an ML model of a learned potential gives amorphous As0.34Se0.32S0.28Si0.06 a mass density (ρ) of 3.45 g/cc.
an ML model of a learned potential gives amorphous Au77Al23 oxynitride with 30% N a mass density (ρ) of 4.91 g/cc.
an ML model of a learned potential gives amorphous silicon magnesium oxynitride (Mg/(Si+Mg) = 0.38, N/(N+O) = 0.33) a mass density (ρ) of 2.73 g/cc.
an ML model of a learned potential gives amorphous Se0.88Sb0.08Te0.04 a mass density (ρ) of 4.41 g/cc.
an ML model of a learned potential predicts that amorphous As28Si21Ga13Te19Se19 has a mass density (ρ) of 4.35 g/cc.
an ML model of a learned potential gives amorphous Te0.66Ga0.34 a mass density (ρ) of 5.19 g/cc.
an ML model of a learned potential predicts that amorphous As0.45Se0.38Ga0.17 has a mass density (ρ) of 4.58 g/cc.
an ML model of a learned potential gives amorphous As39Ga8Te53 a mass density (ρ) of 5.30 g/cc.
an ML model of a learned potential gives amorphous silicon yttrium oxynitride (Y/(Si+Y) = 0.11, N/(N+O) = 0.14) a mass density (ρ) of 2.65 g/cc.
an ML model of a learned potential gives amorphous Sb25Si23Ga17S35 a mass density (ρ) of 3.85 g/cc.
an ML model of a learned potential predicts that amorphous Se0.65Ge0.13S0.13Sb0.09 has a mass density (ρ) of 4.06 g/cc.
an ML model of a learned potential predicts that amorphous Mg0.62Si0.14Al0.12Nb0.12O1.38 has a mass density (ρ) of 3.36 g/cc.